formula	space group	case	method	formation energy [eV]
Mg₂Pt	Fm3̄m, No. 225	neutral missing platinum atom (v_Pt), Pt-rich	ML-r²SCAN	2.61
FeAc₃P₃I₃O₂₀	Cc, No. 9	neutral missing oxygen atom (v_O), O-rich	ML-r²SCAN+U	2.11
MoBa₂₉O₃₂	Cmmm, No. 65	neutral missing oxygen atom (v_O), O-rich	ML-r²SCAN	4.92
Co₂Ti₆Si	P6̄2m, No. 189	neutral missing cobalt atom (v_Co), Co-rich	ML-r²SCAN	1.73
MoMg₃N₄	P6̄m2, No. 187	neutral missing molybdenum atom (v_Mo), Mo-rich	ML-r²SCAN	7.23
Ba2MgSe2	P42/mcm	neutral Se vacancy, Se-rich	ML-r²SCAN+rVV10	4.75
MgSn₄O	C2/c, No. 15	neutral missing tin atom (v_Sn), Sn-rich	ML-r²SCAN	0.61
Ca₂MgGe₃Te₂	C2, No. 5	neutral missing tellurium atom (v_Te), Te-rich	ML-r²SCAN	3.28
Ga₃ZnW₆N₂	R32, No. 155	neutral missing nitrogen atom (v_N), N-rich	ML-r²SCAN	0.64
Mo2N	Pbcn	neutral N vacancy, N-rich	ML-r²SCAN	1.53
Co₆Mn₅Si	P3̄m1, No. 164	neutral missing cobalt atom (v_Co), Co-rich	ML-r²SCAN	1.85
Co₁₂U₃Si	Fmm2, No. 42	neutral missing cobalt atom (v_Co), Co-rich	ML-r²SCAN	0.83
Ti₂CN	P4/mmm, No. 123	neutral missing carbon atom (v_C), C-rich	ML-r²SCAN	0.67
CaIn2Bi2	Cmcm	neutral Ca vacancy, Ca-rich	ML-r²SCAN	2.41
RuSc₈Si₇O₂₈	Cm, No. 8	neutral missing silicon atom (v_Si), Si-rich	ML-r²SCAN	9.11
HoOsC2	Amm2	neutral Os vacancy, Os-rich	ML-r²SCAN	1.56
NiSrAsF	P4/nmm, No. 129	neutral missing arsenic atom (v_As), As-rich	ML-r²SCAN	2.54
GaGeSe	R3̄m, No. 166	neutral missing gallium atom (v_Ga), Ga-rich	ML-r²SCAN	2.24
IrAsO	P213	neutral O vacancy, O-rich	ML-r²SCANh	3.81
GaMnZn₂O₅	Ima2, No. 46	neutral missing oxygen atom (v_O), O-rich	ML-r²SCAN+U	3.68
MgNb2O6	Pbcn	neutral O vacancy, O-rich	ML-r²SCAN	5.94
Ti3NbC	C2/m	neutral Nb vacancy, Nb-rich	ML-r²SCAN	2.72
MoTa₁₂O₃₃	C2, No. 5	neutral missing tantalum atom (v_Ta), Ta-rich	ML-r²SCAN	14.70
InRh₄Hf₃	R3̄m, No. 166	neutral missing indium atom (v_In), In-rich	ML-r²SCAN	2.03